# Predictions of a model fitted to DFT for real and hypothetical materials (not simulated directly)

| compound | space group | method | remark | highest phonon wavenumber at q = 0 (without LO–TO splitting) [cm-1] |
|---|---|---|---|---|
| In$_{5}$ScN$_{6}$ | C2/m, no. 12 | ML-r2SCAN | without LO-TO splitting | 580 |
| MgRh$_{2}$S$_{4}$ | Fd$\bar{3}$m, no. 227 | ML-r²SCANh | without LO-TO splitting | 395 |
| Zn$_{2}$Ga$_{3}$Ge$_{5}$ | I4/mmm, no. 139 | ML-r2SCAN | without LO-TO splitting | 222 |
| Gd2ZrO5 | Pmmn | ML-r²SCANh | without LO-TO splitting | 719 |
| Ba$_{6}$Ca$_{3}$Mn$_{4}$In$_{2}$O$_{18}$ | P1, no. 1 | ML-r²SCAN+U | without LO-TO splitting | 688 |
| CdBr$_{2}$ | Pnma, no. 62 | ML-r²SCAN+rVV10 | without LO-TO splitting | 181 |
| BaMgMnSe2S5 | Cmcm | ML-r2SCAN | without LO-TO splitting | 412 |
| Cu(ClO$_{3}$)(OH) | P$\bar{1}$, no. 2 | ML-r²SCAN+rVV10 | without LO-TO splitting | 3775 |
| ordered Ca$_{2}$Hf$_{0.25}$Zr$_{0.75}$BeS$_{5}$ | Pca2$_{1}$, no. 29 | ML-r2SCAN | without LO-TO splitting | 635 |
| ordered Ba$_{0.5}$Sr$_{0.5}$NaSF | Pbam, no. 55 | ML-r2SCAN | without LO-TO splitting | 323 |
| Ca$_{2}$GaAsSe$_{5}$ | Cmc2$_{1}$, no. 36 | ML-r²SCAN+rVV10 | without LO-TO splitting | 307 |
| Y4Ti3GeO14 | R-3m | ML-r2SCAN | without LO-TO splitting | 788 |
| YGaTe2 | P21/m | ML-HSEsol | without LO-TO splitting | 203 |
| Tc(SO4)2 | C2/c | ML-r²SCAN+rVV10 | without LO-TO splitting | 1312 |
| Dy2Mo(SeO4)2(CoO3)2 | P-1 | ML-r2SCAN | without LO-TO splitting | 944 |
| CuC$_{6}$F$_{5}$ | Cmcm, no. 63 | ML-r²SCAN+rVV10 | without LO-TO splitting | 1722 |
| Zn$_{2}$BeO$_{3}$ | Cc, no. 9 | ML-r2SCAN | without LO-TO splitting | 723 |
| Sr$_{2}$UO$_{5}$ | P2$_{1}$/c, no. 14 | ML-r²SCAN0 | without LO-TO splitting | 779 |
| Cs4MgNi3F12 | R-3m | ML-r²SCAN+U | without LO-TO splitting | 505 |
| Ca$_{2}$VBr$_{3}$ | Cmmm, no. 65 | ML-r2SCAN | without LO-TO splitting | 241 |
| Cu2Si3O8 | C2/m | ML-r²SCAN+U | without LO-TO splitting | 915 |
| Ca$_{2}$MgCu$_{2}$ | P4/mbm, no. 127 | ML-r2SCAN | without LO-TO splitting | 236 |
| NaBiO2 | P63/mmc | ML-r²SCANh | without LO-TO splitting | 491 |
| C$_{7}$H$_{5}$N$_{3}$O$_{6}$ | P$\bar{1}$, no. 2 | ML-r²SCAN+U | without LO-TO splitting | 3271 |
| Na$_{3}$As | C2/c, no. 15 | ML-r2SCAN | without LO-TO splitting | 210 |
| Cu2La2SeS3 | P3m1 | ML-r2SCAN | without LO-TO splitting | 308 |
| C14H8Cl5O3PS | P-1 | ML-r²SCAN+rVV10 | without LO-TO splitting | 2985 |
| InPaO4 | I41md | ML-r²SCAN+U | without LO-TO splitting | 715 |
| Na$_{3}$Mn(RhO$_{3}$)(SO$_{4}$) | P2$_{1}$/m, no. 11 | ML-r²SCAN+U | without LO-TO splitting | 1063 |
| PtC$_{8}$S$_{4}$F$_{12}$ | P2$_{1}$/c, no. 14 | ML-r2SCAN | without LO-TO splitting | 1598 |
| MgCu$_{4}$Si$_{3}$Ag$_{2}$S$_{10}$ | Fdd2, no. 43 | ML-r2SCAN | without LO-TO splitting | 548 |
| LiMgInMo$_{3}$O$_{12}$ | P$\bar{1}$, no. 2 | ML-r2SCAN | without LO-TO splitting | 987 |